Task: estimate the ML-r²SCAN+rVV10 with HSE06 band edges result for ZnO(10−10) covered by Sb(0001).
Answer: electron barrier height 0.42 eV

Task: estimate the ML-r²SCAN+rVV10 with HSE06 band edges result for AlPO4(10−12) covered by Mo(110).
Answer: electron barrier height 2.77 eV

Task: estimate the ML-r²SCAN+rVV10 with HSE06 band edges result for MgO(110) covered by Pt(001).
Answer: electron barrier height 3.63 eV

Q: What does ML-r²SCAN+rVV10 with HSE06 band edges give for MgO(110) covered by CuPd(110)?
A: The electron barrier height is 3.47 eV.